Machine-learning estimates, not calculations

Compound, Theory, Work of separation per unit area [J m⁻²]
Pm-3m LaPd3(110) on I41md NbP(101), surrogate r2SCAN+rVV10, 3.27
Fm-3m YSe(100) on Pm-3m ThRh3(100), surrogate r2SCAN+rVV10, 3.13